# Approximate values from a learned model for possibly hypothetical materials

ML-r2SCAN+U predicts that orthorhombic gallium chromium oxide GaCrO3 (space group Pnma, No. 62) (at 300 K) has a percent of lattice heat conduction due to interband phonon tunneling of 5.

ML-r2SCAN+rVV10 gives orthorhombic ZrPdSeS3 (space group Fdd2, No. 43) (at 300 K) a percent of lattice heat conduction due to interband phonon tunneling of 3.

ML-r2SCAN+U gives rhombohedral zinc manganese iron oxide ZnMnFe2O6 (space group R3, No. 146) (at 300 K) a percent of lattice heat conduction due to interband phonon tunneling of 5.

ML-r2SCAN+rVV10 predicts that triclinic Ca3BeSeF5 (space group P1, No. 1) (at 300 K) has a percent of lattice heat conduction due to interband phonon tunneling of 16.

ML-r2SCAN+rVV10 gives monoclinic silver magnesium aluminum selenide AgMgAlSe3 (space group Cm, No. 8) (at 300 K) a percent of lattice heat conduction due to interband phonon tunneling of 7.

ML-r2SCAN gives Ba3Cu3Fe4O12 (space group I4/mcm) (at 300 K) a percent of lattice heat conduction due to interband phonon tunneling of 18.

ML-r2SCAN gives monoclinic BaTiSi2O7 (space group C2, No. 5) (at 300 K) a percent of lattice heat conduction due to interband phonon tunneling of 8.

ML-r2SCAN+rVV10 gives rhombohedral HgGaSbSe (space group R3m, No. 160) (at 300 K) a percent of lattice heat conduction due to interband phonon tunneling of 4.

ML-r2SCAN+rVV10 gives SnWO5 (space group P-4c2) (at 300 K) a percent of lattice heat conduction due to interband phonon tunneling of 3.

ML-r2SCAN+rVV10 gives rhombohedral Zn4OSe3 (space group R3m, No. 160) (at 300 K) a percent of lattice heat conduction due to interband phonon tunneling of 2.

ML-r2SCAN gives rhombohedral BaCa(SeO4)2 (space group R-3, No. 148) (at 300 K) a percent of lattice heat conduction due to interband phonon tunneling of 20.

ML-r2SCAN gives Cu2SbSiS4 (space group Fmm2) (at 300 K) a percent of lattice heat conduction due to interband phonon tunneling of 8.

ML-r2SCAN+U gives orthorhombic LiGa2Fe3PO4F11 (space group P2_12_12_1, No. 19) (at 300 K) a percent of lattice heat conduction due to interband phonon tunneling of 28.

ML-r2SCAN+rVV10 gives monoclinic CrSeO4 (space group P2/m, No. 10) (at 300 K) a percent of lattice heat conduction due to interband phonon tunneling of 2.

ML-r2SCAN+U gives triclinic manganese indium silver fluoride Mn3In2AgF18 (space group P-1, No. 2) (at 300 K) a percent of lattice heat conduction due to interband phonon tunneling of 26.

ML-r2SCAN predicts that tetragonal manganese gallium selenide MnGa2Se4 (space group P-42m, No. 111) (at 300 K) has a percent of lattice heat conduction due to interband phonon tunneling of 1.

ML-r2SCAN gives C12H14N4S2 (space group P-1) (at 300 K) a percent of lattice heat conduction due to interband phonon tunneling of 16.

ML-r2SCAN+rVV10 gives Rb3Nb2Cl9 (space group P63/mmc) (at 300 K) a percent of lattice heat conduction due to interband phonon tunneling of 29.

ML-r2SCAN gives Be2TaBO6 (space group Ibam) (at 300 K) a percent of lattice heat conduction due to interband phonon tunneling of 3.

ML-r2SCAN gives tetragonal calcium tin arsenide CaSnAs2 (space group I-42d, No. 122) (at 300 K) a percent of lattice heat conduction due to interband phonon tunneling of 15.

ML-r2SCAN gives NdSe2 (space group P21/c) (at 300 K) a percent of lattice heat conduction due to interband phonon tunneling of 7.

ML-r2SCAN+rVV10 predicts that hexagonal tin lead selenide SnPb3Se4 (space group P6_3mc, No. 186) (at 300 K) has a percent of lattice heat conduction due to interband phonon tunneling of 27.

ML-r2SCAN gives tetragonal vanadium palladium gallium antimonide V2Pd2GaSb (space group I-42d, No. 122) (at 300 K) a percent of lattice heat conduction due to interband phonon tunneling of 2.

ML-r2SCAN+rVV10 predicts that orthorhombic zinc bromide ZnBr2 (space group Ibam, No. 72) (at 300 K) has a percent of lattice heat conduction due to interband phonon tunneling of 9.

ML-r2SCAN gives tetragonal VFeSn2Pb4O11 (space group I4/mmm, No. 139) (at 300 K) a percent of lattice heat conduction due to interband phonon tunneling of 29.

ML-r2SCAN+rVV10 gives monoclinic aluminum hafnium oxide Al4HfO8 (space group C2/m, No. 12) (at 300 K) a percent of lattice heat conduction due to interband phonon tunneling of 2.

ML-r2SCAN gives trigonal MoAs2Te2 (space group P3m1, No. 156) (at 300 K) a percent of lattice heat conduction due to interband phonon tunneling of 0.

ML-r2SCAN gives triclinic Mg5Be15P8O40 (space group P1, No. 1) (at 300 K) a percent of lattice heat conduction due to interband phonon tunneling of 6.

ML-r2SCAN+rVV10 gives rhombohedral GeAsS3 (space group R-3, No. 148) (at 300 K) a percent of lattice heat conduction due to interband phonon tunneling of 7.

ML-r2SCAN+U predicts that hexagonal iron gallium oxide FeGaO3 (space group P6_3/mmc, No. 194) (at 300 K) has a percent of lattice heat conduction due to interband phonon tunneling of 2.

ML-r2SCAN gives trigonal zinc beryllium telluride ZnBeTe2 (space group P3m1, No. 156) (at 300 K) a percent of lattice heat conduction due to interband phonon tunneling of 0.

ML-r2SCAN+rVV10 predicts that monoclinic zinc manganese neodymium sulfide ZnMnNd4S8 (space group P2/m, No. 10) (at 300 K) has a percent of lattice heat conduction due to interband phonon tunneling of 27.